Q: What does ML-r²SCAN give for V3Zn2Re8C2(0001) surface in R-3m?
A: The workfunction is 4.76 eV.

Q: What does an ML model of a dielectric-dependent hybrid with spin–orbit coupling give for SrGeO3/LaAl0.25Ga0.75O3 on LaScO3(001) (remark: this method failed a lab check)?
A: The conduction band offset of the second layer with respect to the first layer is 3.22 eV.

Task: estimate the ML-HSE06 with spin–orbit coupling result for the MgS0.1875Se0.8125/GaAs0.5Sb0.5 heterojunction on a (001) In0.5Ga0.5As substrate (remark: this method failed a lab check).
Answer: conduction band offset of the second layer with respect to the first layer -0.47 eV

Q: What does ML-r2SCAN+rVV10 give for cubic LaSb (100)/tetragonal V3B2 (100) (remark: this method failed a lab check)?
A: The work of separation per unit area is 2.40 J m-2.

Q: What does ML-r2SCAN+rVV10 give for ordered CaTe0.5S0.5(11-20) surface in P6_3/mmc?
A: The surface energy σ is 0.74 J m-2.

Task: estimate the ML-r2SCAN+rVV10 result for the CuAu (101)–B-terminated MoB2 (0001) interface (remark: this method failed a lab check).
Answer: interface separation energy 2.65 J m-2

Task: estimate the ML model of the study of adsorption in HSE06 (starting from r2SCAN+rVV10's structures) result for Ag2CdSiSeS3(010) surface in Cm.
Answer: CO adsorption energy (HSE06) -0.35 eV

Task: estimate the ML model of the study of a defect (r2SCAN+rVV10, against HSE06's band edges) result for P on As's site in BiAsTe3 in P21/m (remark: further charges may be stable).
Answer: energy of formation of the defect with the Fermi energy at the gap centre, in the growth limit that favours it 0.22 eV

Q: What does ML-r²SCAN give for amorphous SiO2/HfO2 with an oxide layer of 50% Ge and 50% Tb (remark: a learned potential made the glass; this method failed a lab check; the HfO2 is largely crystalline)?
A: The threshold voltage shift is -0.209 V.

Task: estimate the ML-r²SCAN result for SrNiAu11(001) surface in C2/m.
Answer: workfunction 4.50 eV

Q: What does ML-r2SCAN with HSE06's shift give for a-Si0.65Hf0.26Te0.09O2 (remark: a learned potential made the glass; this method failed a lab check)?
A: The predicted optical band gap (Tauc) is 5.14 eV.

Task: estimate the ML-r2SCAN+rVV10 result for trigonal Te (10-10)/vacancy-ordered double perovskite Cs2ZrCl6 (111) (remark: this method failed a lab check).
Answer: work of separation per unit area 0.20 J m-2

Task: estimate the ML-r2SCAN+rVV10 result for amorphous Ga37Zr35Hf28 oxide (remark: a learned potential made the glass).
Answer: density 6.57 g/cm3

Q: What does ML-HSE give for LaCu2O4 in C2/c?
A: The predicted band-gap energy is 1.86 eV.

Task: estimate the ML-r2SCANh result for Zn2F3Br3 in C2 (remark: without LO-TO splitting).
Answer: highest phonon wavenumber at q = 0 (without LO–TO splitting) 475 cm^-1

Task: estimate the ML-r²SCAN result for HgW4O12 in Im-3m.
Answer: ΔHf -2.07 eV per atom

Q: What does ML-r²SCAN give for a neutral Sc vacancy in LiScSn in P4/nmm (Sc-rich)?
A: The formation energy is 2.61 eV.

Task: estimate the ML-HSE result for AgNbSiS4 in P-1.
Answer: predicted band-gap energy 0.42 eV

Q: What does ML-r2SCAN+rVV10 with HSE06 band edges give for the Na (110)–Bi2O3 (010) interface?
A: The n-SBH is 0.50 eV.

Task: estimate the ML-r²SCAN result for the (010) surface of CuBS2 in Pca21.
Answer: ionization potential (IP) 5.49 eV

Task: estimate the ML-r²SCAN result for SrCaCuGa in Amm2.
Answer: plasma frequency 3.70 eV

Q: What does ML-HSE06 with spin–orbit coupling give for Al0.875Ga0.125As0.9375P0.0625/Zn0.3125Mg0.6875S0.875Te0.125 on Si0.375Ge0.625(001) (remark: this method failed a lab check)?
A: The conduction band offset of the second layer with respect to the first layer is 0.07 eV.

Task: estimate the ML-r2SCAN+rVV10 result for the Tl (0001)–CaF2 (111) interface (remark: this method failed a lab check).
Answer: interface separation energy 0.28 J m-2

Task: estimate the ML-r²SCAN result for Hf3AuC in Cmcm.
Answer: modulus of rigidity (G) 85 GPa